Surrogate-model predictions

monoclinic hafnium dioxide, lutetium–magnesium defect pair (Lu_Hf–Mg_Hf) by estimated HSE06 => binding energy (positive if they attract) (Lu_Hf(-1) + Mg_Hf(+1) → Lu_Hf–Mg_Hf(0)) 0.74 eV